Surrogate-model predictions

According to estimated r²SCAN+rVV10, Rb$_{2}$PtC$_{2}$ (10$\bar{1}$0) [P$\bar{3}$m1] covered by Nb$_{3}$Pt (100) [Pm$\bar{3}$n] (remark: this method failed a lab check: work of separation) has a work of separation per unit area of 1.6 J/m2.

According to estimated r²SCAN+rVV10, Pmmn Ag3Sn(100) on P63/mmc BN(0001) (remark: this method failed a lab check: work of separation) has a work of separation per unit area of 0.42 J/m2.

At the estimated r²SCAN+rVV10 level, Imma Zn2SnO4(101) [spinel (111)] on P-3m1 HfS2(0001) shows a work of separation per unit area of 0.53 J/m2.

According to estimated r²SCAN+rVV10, LaAsTe (001) [Pnma] covered by ZnSb (010) [Pbca] has a work of separation per unit area of 0.88 J/m2.

At the estimated r²SCAN+rVV10 level, TiH$_{2}$ (101) [I4/mmm] covered by ZrW$_{2}$ (100) [Fd$\bar{3}$m] shows a work of separation per unit area of 3.23 J/m2.

At the estimated r²SCAN+rVV10 level, Nb$_{3}$B$_{4}$ (001) [Immm] covered by SrMg (100) [Pm$\bar{3}$m] shows a work of separation per unit area of 2.54 J/m2.

According to estimated r²SCAN+rVV10, Pnnm CuSe2(010) on P63/mmc K3Sb(10-11) (remark: this method failed a lab check: work of separation) has a work of separation per unit area of 0.75 J/m2.

At the estimated r²SCAN+rVV10 level, Sb(0001) on Nb2O5(110) (B-type pentoxide structure) (remark: this method failed a lab check: a work of adhesion's change between two substrates) shows an interface separation energy of 0.36 J/m2.

At the estimated r²SCAN+rVV10 level, FeP$_{2}$ (010) [Pnnm] covered by Bi (01$\bar{1}$2) [R$\bar{3}$m] (remark: this method failed a lab check: work of separation) shows a work of separation per unit area of 1.15 J/m2.

According to estimated r²SCAN+rVV10, Ni (111) [Fm$\bar{3}$m] covered by Ti (10$\bar{1}$0) [P6$_{3}$/mmc] has a work of separation per unit area of 5.21 J/m2.

At the estimated r²SCAN+rVV10 level, V$_{2}$AlC (10$\bar{1}$0) [P6$_{3}$/mmc] covered by Hf (10$\bar{1}$0) [P6$_{3}$/mmc] shows a work of separation per unit area of 3.53 J/m2.

At the estimated r²SCAN+rVV10 level, RuSb$_{2}$ (101) [Pnnm] covered by PtCoO$_{2}$ (11$\bar{2}$0) [R$\bar{3}$m] (remark: this method failed a lab check: work of separation) shows a work of separation per unit area of 1.9 J/m2.

At the estimated r²SCAN+rVV10 level, Fm-3m ThSe(100) on I4/mmm NbPd3(001) shows a work of separation per unit area of 2.39 J/m2.

According to estimated r²SCAN+rVV10, Sr(111) on YB-ended YB2(11−21) (aluminium diboride structure) (remark: this method has passed no lab check, and failed one on pairs that react) has an interface separation energy of 1.64 J/m2.

According to estimated r²SCAN+rVV10, ZnTiO$_{3}$ (10$\bar{1}$4) [R$\bar{3}$] covered by NiSb (10$\bar{1}$0) [P6$_{3}$/mmc] (remark: this method failed a lab check: work of separation) has a work of separation per unit area of 0.47 J/m2.

At the estimated r²SCAN+rVV10 level, RbSmS$_{2}$ (10$\bar{1}$4) [R$\bar{3}$m] covered by BaMgF$_{4}$ (010) [Cmc2$_{1}$] shows a work of separation per unit area of 0.66 J/m2.

At the estimated r²SCAN+rVV10 level, Pm-3n Cr3Si(100) on R3c BiAlO3(11-20) (remark: this method failed a lab check: work of separation) shows a work of separation per unit area of 2.22 J/m2.

According to estimated r²SCAN+rVV10, C2/m Ni3Sn4(100) on Fm-3m Ca(100) has a work of separation per unit area of 2.28 J/m2.

According to estimated r²SCAN+rVV10, MgPd (100) [Pm$\bar{3}$m] covered by Rh (110) [Fm$\bar{3}$m] has a work of separation per unit area of 3.35 J/m2.

According to estimated r²SCAN+rVV10, Sr$_{3}$SiO$_{5}$ (110) [P4/ncc] covered by Mo$_{5}$Ge$_{3}$ (101) [I4/mcm] (remark: this method failed a lab check: work of separation) has a work of separation per unit area of 1.41 J/m2.

According to estimated r²SCAN+rVV10, Ti$_{4}$O$_{5}$ (101) [I4/m] covered by NiTe$_{2}$ (0001) [P$\bar{3}$m1] has a work of separation per unit area of 2.34 J/m2.

According to estimated r²SCAN+rVV10, I4/mcm Ni2B(211) on Pmmn CrSBr(001) (remark: this method failed a lab check: work of separation) has a work of separation per unit area of 0.37 J/m2.

According to estimated r²SCAN+rVV10, an Y (0001)/ZrSi (111) stack (remark: this method has passed no lab check, and failed one on pairs that react) has an interface separation energy of 2.58 J/m2.

According to estimated r²SCAN+rVV10, ScGe$_{2}$ (021) [Cmcm] covered by YPt$_{3}$ (110) [Pm$\bar{3}$m] has a work of separation per unit area of 3.83 J/m2.

According to estimated r²SCAN+rVV10, Hf$_{3}$Ge$_{2}$ (110) [P4/mbm] covered by Cu$_{6}$Sn$_{5}$ (100) [C2/c] has a work of separation per unit area of 2.96 J/m2.

At the estimated r²SCAN+rVV10 level, Ca$_{5}$P$_{3}$O$_{12}$F (0001) [P6$_{3}$/m] covered by Er (0001) [P6$_{3}$/mmc] (remark: this method failed a lab check: work of separation) shows a work of separation per unit area of 1.34 J/m2.

At the estimated r²SCAN+rVV10 level, Ho (0001) [P6$_{3}$/mmc] covered by NiTe$_{2}$ (0001) [P$\bar{3}$m1] shows a work of separation per unit area of 2.5 J/m2.

According to estimated r²SCAN+rVV10, TiRu (111) [Pm$\bar{3}$m] covered by NiSi$_{2}$ (110) [Fm$\bar{3}$m] has a work of separation per unit area of 4.37 J/m2.

According to estimated r²SCAN+rVV10, C2/c Ta2O5(111) on Fm-3m CdF2(111) has a work of separation per unit area of 1.28 J/m2.

At the estimated r²SCAN+rVV10 level, Ti$_{2}$AlC (0001) [P6$_{3}$/mmc] covered by Zr$_{3}$Si (100) [P4$_{2}$/n] shows a work of separation per unit area of 3.49 J/m2.

At the estimated r²SCAN+rVV10 level, Pb$_{2}$O$_{3}$ (10$\bar{2}$) [P2$_{1}$/c] covered by Pt (100) [Fm$\bar{3}$m] (remark: this method failed a lab check: work of separation) shows a work of separation per unit area of 1.69 J/m2.

According to estimated r²SCAN+rVV10, CsF (100) [Fm$\bar{3}$m] covered by TeO$_{2}$ (101) [P4$_{1}$2$_{1}$2] has a work of separation per unit area of 0.38 J/m2.